Wherever a method is named below, the value is a machine-learned estimate of what it would give, not a calculation or measurement. Some random noise has been added.

For a film of In (101) on tetragonal zirconia-structured HfO₂ (101) with F at an areal density of 12.5 nm^-2 at the interface (remark: this method failed a lab check: a work of adhesion's change between two substrates), ML-estimated r2SCAN+rVV10 gives the impurity-modified work of separation as 1.30 J/m².
For the impurity-modified work of separation of the Al (111)/β-silicon nitride-structured Si₃N₄ (101̄0) interface with Zr at an areal density of 6.8 nm^-2 (remark: not checked against measurements), ML-estimated r²SCAN yields 3.1 J/m².
With exchange and correlation described by ML-estimated r2SCAN+rVV10, the impurity-modified work of separation for Ta-terminated tungsten carbide-structured TaN (101̄1) covered first with 5.2 Cl atoms per square nanometre and then with Ga (010) (remark: this method has passed no lab check, and failed one on pairs that react) is 1.08 J/m².
ML-estimated r2SCAN+rVV10 relaxed separation work (lower of the values for leaving the impurity on the film or on the substrate) for the Al (001)/polar orthorhombic hafnia-structured ZrO₂ (100) interface with 0.31 ML of N (remark: this method failed a lab check: a work of adhesion's change between two substrates): about 1.82 J/m².
The ML-estimated r²SCAN functional places the work of separation for the Cu (111)/N-terminated tungsten carbide-structured TaN (101̄2) interface after the addition of C at a dose of 1.2e15 cm^-2 (remark: not checked against measurements) at about 1.9 J/m².
Evaluating the film-substrate work of separation (including relaxation, with the impurity remaining on the surface where it is more stable) for a film of Co (0001) on VB (111) with 14.3 atoms/nm² of N at the interface (remark: not checked against measurements) with ML-estimated r²SCAN gives about 2.7 J/m².
The predicted relaxed interfacial work of separation for Ag (001) on α-cristobalite-structured SiO₂ (111) with 0.83 ML of H trapped beneath the film (remark: this method failed a lab check: a work of adhesion's change between two substrates), using ML-estimated r2SCAN+rVV10, is 0.7 J/m².
